Provenance: each value below was estimated by a machine-learned model emulating the named method, and none was calculated or measured. Some random noise has been added.

At the surrogate HSE06 level, the neutral complex binding energy for the first-neighbour pair formed by Ru on the Ge sublattice and F occupying one Ge site in Ge (Fd-3m) is about 1.53 eV.
The capture energy (drop in energy on adding one neutral interstitial to the neutral cluster) that surrogate HSE06 assigns to the defect in Ge made by adding interstitial Pd to the vacancy-centred Si3V cluster is about 4.20 eV.
With the surrogate HSE06 functional, the binding energy (cost of moving the two defects far apart, all species neutral) for substitutional Be on the Ge site and the Sc_Ge substitutional defect in adjacent positions in the SiGe, ordered as zinc blende (the real alloy is random) lattice works out to 1.08 eV.
Note that the surrogate HSE06 neutral-pair binding energy for a defect pair in bixbyite In2O3 with substitutional C on the In site next to interstitial Au is about 1.7 eV.
Surrogate r2SCAN predicts the segregation energy for a single Pt interstitial at an interface site in the Ta2AlC (MAX phase)/Si(111) stack (remark: an idealized interface) to be -2.46 eV.
If surrogate HSE06 is used for the nearest-neighbour pair of the Au-on-Ge substitution and Ni at an interstitial site in SiGe, ordered as zinc blende (the real alloy is random), the resulting complex binding energy (sum of the two neutral formation energies minus that of the neutral pair) is 1.1 eV.
Property: binding energy (separated minus paired, all defects neutral); system: a single Co interstitial next to substitutional Pd on the Ge site in SiGe (F-43m); surrogate HSE06 value: 1.5 eV.
At the surrogate HSE06 level, the binding energy (energy released when two neutral defects form a neutral pair) for the first-neighbour pair formed by substitutional Fe and Be at a site normally held by Ge in Ge (Fd-3m) is 0.74 eV.
With the surrogate r2SCAN+rVV10 functional, the work of separation (relaxed separated slabs minus the joined interface, per unit area, with the impurity on its preferred side) for a film of Ni(111) on ZrN(110) (rock salt structure) with 2.3 atoms of Mg per square nanometre at the interface (remark: this method has passed no lab check, and failed one on pairs that react) works out to 3.3 J/m2.
Turning to Ga(010) deposited over 6.3 Zr atoms per square nanometre on CoSi(001) (FeSi structure) (remark: not checked against measurements), the surrogate r2SCAN relaxed work of adhesion amounts to 2.5 J/m2.
Within surrogate HSE06, the pair binding energy (energy of the isolated neutral defects minus that of the neutral pair) for the nearest-neighbour configuration of the B interstitial and H on the O sublattice in Hf0.5Zr0.5O2 in hafnia's polar orthorhombic form, with Hf and Zr in alternate (001) planes comes to 1.18 eV.
Question: For a layer of Tl(0001) on a substrate of CrB-type NbB(111) with an amount of C equivalent to 0.25 ML sandwiched between them (remark: not checked against measurements), what is the interfacial work of separation in surrogate r2SCAN? Answer: 1.22 J/m2.
With exchange and correlation described by surrogate r2SCAN, the separation energy per unit area (after relaxation, impurity kept on the side that minimizes the energy) for a film of Bi(0001) on B-ended W2B(001) (CuAl2 structure) with 2.4 B atoms per square nanometre at the interface (remark: not checked against measurements) is 0.9 J/m².
For the defect-pair binding energy of the first-neighbour pair formed by a single Re atom replacing Si and Mn on the Ge sublattice in SiGe, ordered as zinc blende (the real alloy is random) (remark: all defects neutral), surrogate HSE06 yields 1.6 eV.
The best-site segregation energy that surrogate r2SCAN assigns to interstitial vanadium at the Si(001) face beneath a layer of amorphous Y0.6B0.4O1.5 (remark: an idealized interface; a learned potential made the glass) is about -0.4 eV.
The surrogate r2SCAN number for the segregation energy (final minus initial energy as the dopant leaves the semiconductor interior for the best interface site) of an extra Ta atom between lattice sites at the boundary between Si(111) and a film of Zr (remark: an idealized interface) is -2.46 eV.
The table lists the surrogate r2SCAN+rVV10 relaxed interfacial work of separation for a layer of Ta(110) on a substrate of bixbyite-type In2O3(110) with H at a coverage of 1.11 ML sandwiched between them (remark: this method failed a lab check: a work of adhesion's change between two substrates) as 1.71 J/m2.
